Estimates from a network trained on simulations for materials that may not exist (not simulated directly)

Formula & Theory & Remark & φ_Bn [eV] \\
\hline
film of Pt₅Ga₃ on BAs(001) & ML-r²SCAN with HSE06 band edges & this method failed a lab check & 1.38 \\